Estimated by a model fitted to DFT

Calculations on the Li_i–C_O center in α-quartz SiO2 (P3221) with surrogate hybrid DFT (HSE06) yield a pair binding energy ((C_O-Li_i)× from C_O′ + Li_i•, positive means attraction) of 1.79 eV.
Calculations on the Se_P–Cu_Ga center in GaP with estimated hybrid DFT (HSE06) yield a pair binding energy (Fermi level in the middle of the gap, positive means attraction) of 1.1 eV.